Neural-network predictions for known or invented materials (not simulated directly):

Pd₇Te₃ (space group C2/m) by ML-r²SCAN → plasma frequency 3.43 eV
Nd₃Pd₆Sb₅ (space group Pmmn) by ML-r²SCAN → plasma frequency 3.00 eV
HoYGe (space group Cmcm) by ML-r²SCAN → plasma frequency 2.49 eV
TaMo₃ (space group P4/mmm) by ML-r²SCAN → plasma frequency 7.18 eV
NaMgO₄ (space group Immm) by ML-r²SCAN → plasma frequency 1.93 eV
LaCrSi₂ (space group Cmcm) by ML-r²SCAN → plasma frequency 2.16 eV
O₄Hf₃Mo₄ (space group C2/m) by ML-r²SCAN → plasma frequency 2.97 eV
LaTeIn₃ (space group I4mm) by ML-r²SCAN → plasma frequency 3.32 eV
Ir₁₂RhCu₆ (space group R3̄) by ML-r²SCAN → plasma frequency 3.42 eV
CrCuAuZn (space group F-43m) by ML-r²SCAN → plasma frequency 6.21 eV
Mg₆IrIn₅ (space group Immm) by ML-r²SCAN → plasma frequency 6.28 eV
Hf2MoNi (space group Fm-3m) by ML-r²SCAN → plasma frequency 3.58 eV
Mg₃CoPt₄ (space group P1̄) by ML-r²SCAN → plasma frequency 4.35 eV
Ca₃Pd₇Au₂ (space group R3̄m) by ML-r²SCAN → plasma frequency 3.22 eV
Zr₄V₃Cr₃SnW (space group P6₃mc) by ML-r²SCAN → plasma frequency 1.72 eV
TaSb2 (space group C2/m) by ML-r²SCAN → plasma frequency 1.35 eV
Se₅Mo₃ (space group P4/mmm) by ML-r²SCAN → plasma frequency 2.41 eV
Ni₅RhCu₂ (space group R3̄m) by ML-r²SCAN → plasma frequency 5.49 eV
Y5Si3 (space group P63/mcm) by ML-r²SCAN → plasma frequency 1.67 eV
Pd₃Cu₂Sb₂ (space group I4mm) by ML-r²SCAN → plasma frequency 5.62 eV
YGa₉Cu₃ (space group C2/m) by ML-r²SCAN → plasma frequency 5.68 eV
Sn2Pd3 (space group Cmcm) by ML-r²SCAN → plasma frequency 5.19 eV
Ag₆In (space group R3̄) by ML-r²SCAN → plasma frequency 7.85 eV
BaAu₂Cu (space group R3̄m) by ML-r²SCAN → plasma frequency 4.75 eV
Ba₃TiSi₃Ir₆W₂ (space group P3m1) by ML-r²SCAN → plasma frequency 2.61 eV
YMg₄ (space group Pmmm) by ML-r²SCAN → plasma frequency 4.19 eV
Ta3Al2B4IrW (space group Immm) by ML-r²SCAN → plasma frequency 3.57 eV
La2MnCd3Sb4 (space group P-4m2) by ML-r²SCAN → plasma frequency 3.62 eV
ScNiZn (space group P312) by ML-r²SCAN → plasma frequency 3.41 eV
ZrCu₈WC₂ (space group R3̄m) by ML-r²SCAN → plasma frequency 3.61 eV
Sc₄HfAs₅ (space group Immm) by ML-r²SCAN → plasma frequency 3.47 eV
Y₃Cu₄Ag₂ (space group P4̄3m) by ML-r²SCAN → plasma frequency 3.41 eV